Estimated by a model fitted to DFT

1. Cu3Al(001)/Ca2Si(100) junction: estimated r²SCAN+rVV10 (remark: this method failed a lab check: work of separation) work of interfacial separation 1.5 J/m^2
2. Hf3Si2(110)/Ni3Ge(110) junction: estimated r²SCAN+rVV10 work of interfacial separation 5.6 J/m^2
3. Im-3m Fe(100) on Pm-3m BaZrO3(110): estimated r²SCAN+rVV10 (remark: this method failed a lab check: work of separation) work of interfacial separation 1.3 J/m^2
4. Cr2AlC(0001)/TiIr3(111) junction: estimated r²SCAN+rVV10 work of interfacial separation 6.4 J/m^2
5. LaGaO3(120) (orthorhombic perovskite structure)/Rh(111) interface: estimated r²SCAN+rVV10 (remark: this method failed a lab check: a work of adhesion's change between two substrates) work of separation (WoS) 1.7 J/m^2
6. YZn(100)/TiRe(100) junction: estimated r²SCAN+rVV10 work of interfacial separation 4.1 J/m^2
7. FeGa3(111)/DyCl3(010) junction: estimated r²SCAN+rVV10 work of interfacial separation 0.6 J/m^2
8. I-42d CuInSe2(101) on Pbam Ca2SnO4(010): estimated r²SCAN+rVV10 work of interfacial separation 0.8 J/m^2
9. InAs(110)/ZnIn2Te4(100) junction: estimated r²SCAN+rVV10 work of interfacial separation 0.5 J/m^2
10. Fd-3m C(110) on Fm-3m PbF2(111): estimated r²SCAN+rVV10 work of interfacial separation 0.7 J/m^2
11. P4mm BaTiO3(100) on Fm-3m K2SiF6(111): estimated r²SCAN+rVV10 work of interfacial separation 0.4 J/m^2
12. P3m1 CuScS2(11-20) on Fm-3m LiF(100): estimated r²SCAN+rVV10 work of interfacial separation 0.5 J/m^2
13. Nb3Se4(10-10)/LuRh2(100) junction: estimated r²SCAN+rVV10 work of interfacial separation 2.1 J/m^2
14. Rb2SnCl6(111)/RbLuS2(0001) junction: estimated r²SCAN+rVV10 work of interfacial separation 0.2 J/m^2
15. NbAs(103)/Nb(100) junction: estimated r²SCAN+rVV10 work of interfacial separation 3.6 J/m^2
16. Mo2B(001)/BaWO4(001) junction: estimated r²SCAN+rVV10 (remark: this method failed a lab check: work of separation) work of interfacial separation 1.5 J/m^2